Crystal & Method & Remark & Work of separation [J/m²] \\
\hline
Sb$_{2}$S$_{3}$(100) covered by CaF$_{2}$(111) & ML-r²SCAN+rVV10 & this method failed a lab check & 0.22 \\
AlAs(110) covered by Rb$_{2}$Se$_{3}$(110), coincidence cell 2 & ML-r²SCAN+rVV10 & this method failed a lab check & 0.40 \\
FeSi$_{2}$(110) covered by V(110) & ML-r²SCAN+rVV10 & this method failed a lab check & 4.66 \\
Fm-3m Co2FeGa(111) on Pnma Co2Si(001) & ML-r²SCAN+rVV10 & this method failed a lab check & 4.92 \\
As$_{2}$S$_{3}$(010) covered by Pt(111) & ML-r²SCAN+rVV10 & this method failed a lab check & 1.52 \\
LaP(100) covered by BaS(100) & ML-r²SCAN+rVV10 & this method failed a lab check & 0.65 \\
Hf(10$\bar{1}$0) covered by YOF(0001) & ML-r²SCAN+rVV10 & this method failed a lab check & 1.16 \\
IrO$_{2}$(100) covered by SnO(001), coincidence cell 2 & ML-r²SCAN+rVV10 & this method failed a lab check & 1.99 \\
NaInSe$_{2}$(10$\bar{1}$4) covered by tetragonal HfO$_{2}$(101) & ML-r²SCAN+rVV10 & this method failed a lab check & 0.68 \\
Co$_{2}$Si(101) covered by LiGa(111) & ML-r²SCAN+rVV10 & this method failed a lab check & 2.58 \\
Si(100) covered by NbRuSb(100), coincidence cell 4 & ML-r²SCAN+rVV10 & this method failed a lab check & 2.62 \\
cubic CdS(110) covered by Ca$_{4}$Bi$_{2}$O(001) & ML-r²SCAN+rVV10 & this method failed a lab check & 0.67 \\